- Te2I2S (C2/m): ML-r2SCAN+rVV10 electron density-of-states effective mass 0.8 m_0
- La6C2Te3S (C2/m): ML-r2SCAN meta-GGA interband ε2 at 5 eV 9
- B2ZrAl (Fm-3m): ML-r2SCAN meta-GGA opaque-surface solar absorptance α_sol 45 %
- Ir3BrO (Cmcm): ML-r2SCAN meta-GGA ε1 at 633 nm 5
- Sb3H3PtSeS7 (Pnma): ML-r2SCAN+rVV10 shifted to the HSE06 gap threshold energy for direct absorption of 1 per micrometer 2.1 eV
- TaSi2(0001) (P6422)/Ba2ZnO3(001) (C2/c) junction: ML-r2SCAN+rVV10 minimum interfacial distance 1.8 angstrom
- NiSnGa2 (Pmm2): ML-r2SCAN meta-GGA interband ε2 at 3 eV 18
- C4H6N6O6 (P-1): ML-r2SCAN meta-GGA centroid of the phonon DOS 993 cm^-1
- Ba3Ga8 (Immm): ML-r2SCAN meta-GGA lowest plasmon energy 11 eV
- Rb2Ba3Te5S3 (C2/m), at 300 K: ML-r2SCAN+rVV10 anharmonic phonon linewidth as a percentage of phonon frequency (weighted by heat capacity) 3.9
- Na3GdCl6 (R3): ML-r2SCAN+rVV10 shifted to the HSE06 gap n(0) 1.6
- Rb2AuBi (Cmcm): ML-r2SCAN+rVV10 shifted to the HSE06 gap 589 nm birefringence 1.8
- neodymium ditelluride (I4/m): ML-r2SCAN meta-GGA interband ε2 at 3 eV 11
- YCoPd2Ga4 (R-3m): ML-r2SCAN meta-GGA Poisson coefficient 0.32
- Hf7AsO16 (P1): ML-r2SCAN and PBEsol+U refractive index 2.3
- Ni6Ga2O9 (P-31m): ML-r2SCAN+U elastic modulus (E) 253 GPa
- LuMo2C3 (P63/mmc): ML-r2SCAN meta-GGA volumetric mass density 10 g/cc
- Rh4NIn3 (P4/mmm): ML-r2SCAN meta-GGA density of electronic states at εF 0.42 per eV per atom
- Nb(110) bonded to MoSi2(001): ML-r2SCAN+rVV10 (remark: this method failed a lab check) Young–Dupré contact angle 38 °
- CsYCdCl6 (P-31c): ML-r2SCAN with spin–orbit coupling spin-splitting parameter α of the valence band 0.000 eV Å
- ScMnIn3 (Pm-3m): ML-r2SCAN meta-GGA elastic stiffness C44 39 GPa
- Sb(0001) bonded to YF3(010): ML-r2SCAN+rVV10 (remark: this method failed a lab check) work of adhesion (capped at twice the metal surface energy) 0.22 J/m^2
- Sc5P4As (I4/mmm): ML-r2SCAN+rVV10 opaque-surface solar absorptance α_sol 58 %
- Nd2Ga3FeGe2O13 (Cmc21): ML-r2SCAN shifted to the HSE06 gap threshold energy for direct absorption of 1 per micrometer 4.3 eV